radium manganese telluride Ra4MnTe5 (No. 82) by ML-r2SCAN+rVV10 and HSE06 -> size of hydrostatic d 0.77 pC/N
Cd4TeSe3 (R3m) by ML-r2SCAN+rVV10 and r2SCAN -> size of hydrostatic d 0.33 pC/N
Lu2CdSiAs4 (No. 121) by ML-r2SCAN+rVV10 and r2SCAN -> size of hydrostatic d 0.00 pC/N
potassium tin telluride K4SnTe4 (No. 121) by ML-r2SCAN+rVV10 and r2SCAN -> size of hydrostatic d 3.87 pC/N
ZnSnAsP (I212121) by ML-r2SCAN -> size of hydrostatic d 0.04 pC/N
Si2Te3Se (Pc) by ML-r2SCAN+rVV10 and r2SCAN -> size of hydrostatic d 3.13 pC/N
ZrSrGe3O9 (No. 188) by ML-r2SCAN -> size of hydrostatic d 0.04 pC/N
Ba3Sr2B3Se9Cl (No. 20) by ML-r2SCAN -> size of hydrostatic d 0.11 pC/N